Formula & Space group & System & Theory & Remark & Result \\
\hline
Hg$_{10}$Se$_{3}$S$_{2}$Cl$_{10}$ & R3, No. 146 & - & ML-r²SCAN+rVV10 & - & estimated band gap 2.3 eV \\
cadmium gold gallium sulfide (CdAuGaS$_{3}$) & P1, No. 1 & - & ML-r²SCAN+rVV10 & - & G 14 GPa \\
radium strontium tantalum oxide (RaSr$_{7}$Ta$_{32}$O$_{88}$) & P312, No. 149 & (10$\bar{1}$0) facet & ML-DFT (r2SCAN) & - & surface formation energy 1.1 J/m2 \\
amorphous Ge3Se45Te52 & - & - & ML-r²SCAN+rVV10 & a learned potential made the glass & tensile modulus 17 GPa \\